Estimates, from a fitted model

Columns: ML-estimated lattice parameter a [Å]; ML-estimated volume per atom [Å³/atom]
Mn3.05In2Te0.589S0.031O1.32 [R-3m, no. 166]: 4.485 17.51
Co1 Ni1 Sb2 Ti2 [R3m, no. 160]: 5.827 17.12
C3 Ni5 Sm2 [P4/mbm, no. 127]: 7.18 12.84
Rh3 Se2 Tl2 [R-3m, no. 166]: 5.689 19.47
Sr0.9955Pr0.003Ti0.17Zr0.83O3 [I4/mcm, no. 140]: 5.409 13.46